Formula & Symmetry & System & Method & Result \\
\hline
monoclinic Sr2CoMn3O12 & C2/m, No. 12 & - & ML-r2SCAN+U & E_f -1.85 eV/atom \\
tetragonal Ba2PbO4(001) deposited on cubic LaN(100) & - & - & ML-r2SCAN+rVV10 with HSE06 band edges & valence band discontinuity ΔEv (positive if higher in Ba2PbO4) -2.10 eV \\
Ba2InIrTa4O15 & P4/mbm & (100) surface & ML-DFT (r2SCAN) & surface energy σ 1.24 J/m2 \\
MgSc9Zn16Ga7Co14 & Cmc21 & - & ML-DFT (r2SCAN) & r2SCAN plasma frequency 2.02 eV \\